Rough figures, taken from calculations and perturbed at random

crystal, space group, system, functional, remark, result
BN, F-43m, "P migration by the interstitial mechanism, zinc-blende, charge +1", approximate r2SCAN, At the highest saddle the closed shell isn't the lowest electronic state, migration barrier for 3D percolation 4.41 eV
gallium nitride, -, "Al hopping between interstitial positions, +3 charge state", approximate r2SCAN, -, 2D migration barrier in the (0 0 1) plane 1.27 eV
zinc oxide, -, "Zr hopping between interstitial positions, +4 charge state", approximate r2SCAN, In r2SCAN another form that isn't compact lies up to 0.4 eV below the one that the barrier counts from, 2D migration barrier in the (0 0 1) plane 1.53 eV
indium oxide, Ia-3, "Ar hopping between interstitial positions, bixbyite, neutral", approximate HSE06, -, migration barrier for 3D percolation 2.84 eV
germanium dioxide, P4₂/mnm, "H hopping between interstitial positions, rutile, +1 charge state", approximate HSE06, -, migration barrier height along [0 0 1] 0.46 eV
Sc2O3, Ia-3, "Pt migration by the interstitial mechanism, bixbyite, charge +2", approximate r2SCAN, -, migration barrier for 3D percolation 0.66 eV